Machine-learning estimates for real and hypothetical materials

1. Dy<sub>2</sub>O<sub>3</sub> [Pbcn]: ML-HSE06 clamped-ion dielectric permittivity ε(∞) 3.80
2. ZrNi on top of Si(111): ML-r2SCAN with HSE06 band edges (remark: this method failed a lab check) barrier height Φ<sub>Bn</sub> 0.35 eV
3. Al<sub>5</sub>Pd<sub>2</sub>Sr [Immm]: ML-r2SCAN modulus of elasticity in shear 49 GPa
4. Co<sub>2</sub>Pu<sub>2</sub>Fr<sub>5</sub>Cl<sub>16</sub> [P-1]: ML-HSE06 predicted band-gap energy 2.40 eV
5. WFe3C4 [Amm2], (001) surface: ML-RPBE energy of nitrogen adsorption with the revised Perdew–Burke–Ernzerhof (RPBE) functional -0.15 eV
6. Sc<sub>3</sub>Si<sub>5</sub> on top of InGaP<sub>2</sub>(110): ML-r2SCAN interfacial energy σ 0.05 J m⁻²
7. Si<sub>0.625</sub>Ge<sub>0.375</sub>–In<sub>0.125</sub>Al<sub>0.875</sub>P heterointerface grown on Ge(110): ML-HSE06 + spin-orbit coupling (remark: this method failed a lab check) valence band offset ΔE<sub>v</sub> (positive if lower in In<sub>0.125</sub>Al<sub>0.875</sub>P) 1.01 eV
8. AlBe<sub>3</sub>AgO<sub>5</sub> [R3m], (11-23) surface, from the bulk band edges: ML-HSE06 ionisation energy 5.67 eV
9. interface between In(101) and orthorhombic perovskite-type LaInO<sub>3</sub>(001): ML-r2SCAN+rVV10 with HSE06 band edges barrier height Φ<sub>Bn</sub> 1.37 eV
10. Pt alloyed with Y (T = 550 K): ML-r2SCAN intergranular segregation free energy -0.73 eV
11. Pt(110)/1L SnSe<sub>2</sub> contact: ML-r2SCAN+rVV10 energy per unit area to separate the interface into unrelaxed slabs 2.59 J m⁻²
12. Ag<sub>6</sub>NiMg<sub>5</sub> [Pmn2<sub>1</sub>]: ML-r2SCAN ħω_p 6.38 eV